Estimated by a model fitted to DFT

Q: What does surrogate HSE give for interstitial Li next to interstitial N in diamond cubic Si [Fd-3m] (remark: shallow levels aren't counted)?
A: The (+/0) level relative to the valence band maximum is 0.17 eV.

Task: estimate the ML-estimated HSE result for the Ca-S pair (CaHf–SO) in hafnium dioxide (HfO2) [No. 29] (remark: shallow levels aren't counted).
Answer: (6+/4+) level relative to the valence band maximum 0.66 eV

Q: What does ML-estimated HSE give for the Cl-Li pair (Cl_C–Li_i) in 4H-carborundum (remark: shallow levels aren't counted)?
A: The (2+/+) level relative to the valence band maximum is 2.3 eV.

Q: What does ML-predicted HSE give for the P-Cl pair (P_Al–Cl_i) in 2H-aluminium nitride (remark: shallow levels aren't counted)?
A: The (+/-) level relative to the valence band maximum is 4.19 eV.